# Predictions of a model fitted to DFT for real and hypothetical materials

Calculations on a ScSe/β-Ga2O3(-201) Schottky contact with ML-r2SCAN with HSE06 band edges (remark: this method failed a lab check) yield an electron barrier height of -0.23 eV.
Calculations on a Mo3Si/CdSe(0001) Schottky contact with ML-r2SCAN with HSE06 band edges (remark: this method failed a lab check) yield an electron barrier height of -0.39 eV.
With ML-r2SCAN with HSE06 band edges, we obtain for an YTe/ZnO(000-1) Schottky contact (remark: this method failed a lab check) an electron barrier height of 0.20 eV.
With ML-r2SCAN with HSE06 band edges, we obtain for a CoAl/BAs(001) Schottky contact (remark: this method failed a lab check) an electron barrier height of 1.27 eV.